Machine-learning estimates, not calculations

compound	method	remark	work of separation [J/m²]
P63/mmc MoSe2(0001) on P63mc AlN(11-20)	ML-r2SCAN+rVV10	-	0.39
film of Fe$_{3}$Al$_{2}$Si$_{4}$ (001) (Cmcm) on PtS (100) (P4$_{2}$/mmc)	ML-r2SCAN+rVV10	this method failed a lab check: work of separation	3.5
film of Ta$_{2}$B (211) (I4/mcm) on NiAl (110) (Pm$\bar{3}$m)	ML-r2SCAN+rVV10	-	4.18
Pb (111)/rutile-structured SiO$_{2}$ (110)	ML-r2SCAN+rVV10	this method failed a lab check: a work of adhesion's change between two substrates	0.5
film of PdTe (10$\bar{1}$0) (P6$_{3}$/mmc) on HfSiS (001) (P4/nmm)	ML-r2SCAN+rVV10	-	0.36
Rh(111) on RhSi(001) (FeSi structure)	ML-r2SCAN+rVV10	this method has passed no lab check, and failed one on pairs that react	3.94
film of Cu$_{2}$O (110) (Pn$\bar{3}$m) on BP (110) (F$\bar{4}$3m)	ML-r2SCAN+rVV10	-	1.2
film of YNiBi (110) (F$\bar{4}$3m) on GeSe (100) (Pnma)	ML-r2SCAN+rVV10	-	1
film of TaP (001) (I4$_{1}$md) on In (110) (I4/mmm)	ML-r2SCAN+rVV10	-	3.35
film of Ho (0001) (P6$_{3}$/mmc) on Li$_{2}$CeP$_{2}$ (0001) (P$\bar{3}$m1)	ML-r2SCAN+rVV10	this method failed a lab check: work of separation	1.71
film of Ge$_{2}$ON$_{2}$ (110) (Cmc2$_{1}$) on YScO$_{3}$ (110) (Pnma)	ML-r2SCAN+rVV10	-	2.19
Im-3m Nb(110) on Fm-3m NiO(100)	ML-r2SCAN+rVV10	this method failed a lab check: work of separation	1.4
film of Ti$_{3}$AlC (110) (Pm$\bar{3}$m) on Li (111) (Im$\bar{3}$m)	ML-r2SCAN+rVV10	-	2.35
film of TaC (100) (Fm$\bar{3}$m) on MgH$_{2}$ (101) (P4$_{2}$/mnm)	ML-r2SCAN+rVV10	this method failed a lab check: work of separation	1.71
film of VB$_{2}$ (10$\bar{1}$2) (P6/mmm) on KAuO$_{2}$ (010) (Pmmm)	ML-r2SCAN+rVV10	this method failed a lab check: work of separation	2.18
film of PtIn$_{2}$ (110) (Fm$\bar{3}$m) on CdCN$_{2}$ (01$\bar{1}$2) (R$\bar{3}$m)	ML-r2SCAN+rVV10	this method failed a lab check: work of separation	0.68
film of WB$_{2}$ (10$\bar{1}$2) (P6$_{3}$/mmc) on Na (110) (Im$\bar{3}$m)	ML-r2SCAN+rVV10	-	1.59
I4/mmm Ba4Sb2O(001) on Fm-3m SrO(100)	ML-r2SCAN+rVV10	-	0.56
Hf (0001)/corundum-structured In$_{2}$O$_{3}$ (01$\bar{1}$2)	ML-r2SCAN+rVV10	this method failed a lab check: a work of adhesion's change between two substrates	4.94
film of NbTe$_{4}$ (110) (P4/mcc) on Cu$_{2}$ZnSiTe$_{4}$ (103) (I$\bar{4}$2m)	ML-r2SCAN+rVV10	this method failed a lab check: work of separation	0.38
P-4m2 Si3Ge(112) [diamond structure (110)] on Pnma GdGaO3(100)	ML-r2SCAN+rVV10	-	1.99
C2/m CuAl(10-1) on I-42m Cu2ZnGeS4(110)	ML-r2SCAN+rVV10	this method failed a lab check: work of separation	1.21
film of ZrTe$_{3}$ (10$\bar{1}$) (P2$_{1}$/m) on Hf (0001) (P6$_{3}$/mmc)	ML-r2SCAN+rVV10	-	2.71
film of TiB (001) (Pnma) on Li (110) (Im$\bar{3}$m)	ML-r2SCAN+rVV10	-	2.09